Estimates for ideal, clean interfaces

Task: estimate the ML-estimated r²SCAN+rVV10 result for Cs<sub>2</sub>PtC<sub>2</sub> (10-10) on a Ho<sub>2</sub>O<sub>2</sub>Se (01-11) substrate.
Answer: work of separation (WoS) 0.33 J m-2